{"compound": "ZrSi on InP(001)", "method": "ML-r2SCAN", "interface energy [J/m²]": 0.30}
{"compound": "Sc5Sn3/Si(110)", "method": "ML-r2SCAN", "interface energy [J/m²]": 0.15}
{"compound": "Ti3Ga/Si(110), with Al segregated at the interface", "method": "ML-r2SCAN", "interface energy [J/m²]": 0.05}
{"compound": "CoAl/ZnTe(110)", "method": "ML-r2SCAN", "interface energy [J/m²]": 1.41}
{"compound": "Y2C on InAlAs2(110)", "method": "ML-r2SCAN", "interface energy [J/m²]": -1.41}
{"compound": "Nb3Pt/InAlAs2(001)", "method": "ML-r2SCAN", "interface energy [J/m²]": 0.74}
{"compound": "Ta2Co on Si(110), with segregated Se", "method": "ML-r2SCAN", "interface energy [J/m²]": 0.29}
{"compound": "PtAl2 on Si(001)", "method": "ML-r2SCAN", "interface energy [J/m²]": 1.03}
{"compound": "ErAu on Si(110)", "method": "ML-r2SCAN", "interface energy [J/m²]": 0.49}
{"compound": "Ti3Au/GaSb(110)", "method": "ML-r2SCAN", "interface energy [J/m²]": 0.40}
{"compound": "W/β-Ga2O3(001)", "method": "ML-r2SCAN", "interface energy [J/m²]": 1.69}
{"compound": "TiRe/CdZnTe2(110)", "method": "ML-r2SCAN", "interface energy [J/m²]": 0.65}
{"compound": "Ni3Si/O-terminated diamond(001)", "method": "ML-r2SCAN", "interface energy [J/m²]": -0.92}
{"compound": "TaSi2/InAlP2(110)", "method": "ML-r2SCAN", "interface energy [J/m²]": 1.57}
{"compound": "ZrRh3/AlGaSb2(001)", "method": "ML-r2SCAN", "interface energy [J/m²]": 0.11}
{"compound": "TaNi3/AlSb(001)", "method": "ML-r2SCAN", "interface energy [J/m²]": 0.76}
{"compound": "IrSn2/3C-SiC(001)", "method": "ML-r2SCAN", "interface energy [J/m²]": 1.51}
{"compound": "YC2/AlGaSb2(110)", "method": "ML-r2SCAN", "interface energy [J/m²]": -0.03}
{"compound": "ZrGa/Ge(111)", "method": "ML-r2SCAN", "interface energy [J/m²]": 0.15}
{"compound": "ErGa3/GaAs(001)", "method": "ML-r2SCAN", "interface energy [J/m²]": 0.19}
{"compound": "CuAl on BeTe(110)", "method": "ML-r2SCAN", "interface energy [J/m²]": 1.11}
{"compound": "Zr5Ge3/AlGaN2(0001)", "method": "ML-r2SCAN", "interface energy [J/m²]": 0.80}
{"compound": "PtAl2/AlGaSb2(001)", "method": "ML-r2SCAN", "interface energy [J/m²]": 0.81}
{"compound": "C49-TiSi2 on GaSb(001)", "method": "ML-r2SCAN", "interface energy [J/m²]": 1.06}